Estimates, from a fitted model

For each compound: ML-estimated melting temperature [K]; ML-estimated mean atomic volume [Å^3]; ML-estimated Debye temperature [K]
YP2 = 1713 20.0 408
CaTl2 = 964 27.9 164
BaAsCo = 1443 24.1 249
Cs2I6S = 738 42.0 105
SmScCl3 = 1122 25.4 247
GdMnZn = 1192 20.2 252
TiLa = 1284 27.3 193
K0.21Cs0.79Cl = 890 35.6 169
Ga7Co = 633 16.76 317
Gd6InPd2 = 1286 27.0 178
CsSr6Sn2H9I8 = 864 28.4 153
Ge2H2O3 = 503 13.27 281
RbMnCl3 = 893 26.5 216
V3N2 = 2409 9.90 672
In11Ni6Bi5 = 777 21.7 194
Ag5Te3 = 1059 23.8 153
YRu2P2 (I4/mmm) = 2095 15.39 402
RbPt2 = 1495 20.9 188
monoclinic RuPt3 (#11) = 1841 14.66 307
Cr5C3 = 1989 8.84 756
rhombohedral Ag8PbSe6 (#148) = 1015 22.7 145
Sr6BeTe2O13 = 1956 13.65 432
HfBr4 = 685 32.7 118
orthorhombic DyGdSe3 (#62) = 1791 25.4 226
YbTl2 = 1025 27.6 137
K3SmBr6 = 938 36.6 142
AsBr3O = 334 28.3 133
Sb2ZnSi = 944 27.0 280
LiIN2Cl6 = 317 24.6 152
TmCsO2 = 2003 18.00 301
orthorhombic EuYCoSe3 (#62) = 1481 24.0 229
Cs3CdGeAsP2 = 1001 33.6 154